* LaPO$_{4}$ (lanthanum(III) phosphate) [Pbcn]: ML-r2SCAN Tr(κ$_{L}$)/3 of the isotopically pure material at 300 K (BTE, r2SCAN functional) 3.08 W m⁻¹ K⁻¹
* Sr$_{6}$Ca$_{2}$SnPb$_{3}$Se$_{16}$ [P$\bar{1}$]: ML-r²SCAN+rVV10 effective mass of a hole (m*$_{h}$) 1.36 mₑ
* amorphous Hf42Y39Sr19 oxide: ML-r²SCAN+rVV10 (remark: a learned potential made the glass) elastic modulus 108 GPa
* a-Si$_{0.47}$Y$_{0.28}$Al$_{0.25}$O$_{1.73}$: ML-r2SCAN (remark: a learned potential made the glass) E$_{form}$ -3.22 eV/atom
* amorphous zirconium hafnium oxynitride (Zr$_{0.9}$Hf$_{0.1}$O$_{1.333}$N$_{0.444}$): ML-r2SCAN (remark: a learned potential made the glass) static relative permittivity ε$_{r}$ 27.0
* CrB2 on diamond(110): ML-r²SCAN with HSE06 band edges (remark: this method failed a lab check) n-type SBH 4.36 eV
* Ba3Zr2O7 [I4/mmm], F on O's site: ML-r²SCAN with HSE06 band edges (remark: further charges may be stable) (+/0) CTL above the VBM 4.69 eV
* ZnBe$_{3}$Te$_{4}$ [P$\bar{4}$3m], zinc interstitial migration, ion charge: 2, path: the easiest: ML-r²SCAN+rVV10 on a learned potential's paths migration barrier 0.39 eV
* Mg$_{2}$CoRh$_{5}$C$_{2}$(1 0 0) [P4/mbm]: ML-r2SCAN workfunction 4.36 eV
* YCu$_{2}$ScTe$_{4}$ [I$\bar{4}$]: ML-r²SCAN+rVV10 bulk elastic modulus 45.1 GPa
* Gd$_{2}$Pd$_{2}$Cu$_{15}$ [R$\bar{3}$m], Cu–Pd antisite pair, charge: 0: ML-r2SCAN E$_{f}$ (close antisite pair) 0.02 eV
* AlAsP (56.25% P)–CdSTe (31.25% Te) heterointerface (substrate: InP(001)): ML-HSE06 + spin-orbit coupling (remark: this method failed a lab check) CBO (second layer relative to the first layer) -0.41 eV
* amorphous tin gallium indium oxide (Ga/(Sn+Ga+In) = 0.32, In/(Sn+Ga+In) = 0.22): ML-r²SCAN with HSE06's shift (remark: a learned potential made the glass; this method failed a lab check) predicted band gap energy by the Tauc method 2.37 eV
* Y$_{3}$Ge$_{4}$(001)/BaMg$_{2}$Sb$_{2}$(0001) junction: ML-r²SCAN+rVV10 (remark: this method failed a lab check) ideal work of separation (W$_{sep}$) 1.16 J/m²
* HfMg2Sc2TiAl2O12 [R-3], Hf on Sc's site: ML-r²SCAN with HSE06 band edges (remark: further charges may be stable) (0/−) CTL above the VBM 4.83 eV
* AgZnAl$_{2}$ [Fm$\bar{3}$m]: ML-r2SCAN bare plasma frequency ω$_{pl}$ 8.58 eV